Estimates, from a fitted model

Table. ML-estimated electron effective mass [m₀].
magnesium strontium molybdenum oxide Mg₂SrMoO₆ (R3̄) = 2.63
rubidium gadolinium silver sulfide Rb₄GdAg₉S₈ = 0.324
Er3RuS8Ag3 = 1.67
SiGeO3 = 1.33
Cmc21 La2Fe2Se5 = 3.36
HTaIrO5 = 1.48
cesium silver sulfide Cs₂Ag₄S₃ (C2/m) = 0.307
iron mercury selenide Fe₂HgSe₄ = 1.09
S0.86Te0.14 = 0.78
Hg₃N₂ (mercury(II) nitride) (Ia3̄) = 0.138
In2Te2S = 0.203
Sc₃AsSe₄S₃ = 0.74
AsSeCl = 0.62
YbH3C3N3 = 11.3
TlPPdO₆ = 1.31
GeLiNb3O14Sr4 = 1.69